# Predictions of a model fitted to DFT for real and hypothetical materials (not first-principles results)

* HfPd15Pb4 (P4/mmm, No. 123): ML-DFT-r2SCAN resistivity ρ at 300 K 41.6 μΩ-cm
* Ca2NiSn2 (C2/m, No. 12): ML-DFT-r2SCAN resistivity ρ at 300 K 36.3 μΩ-cm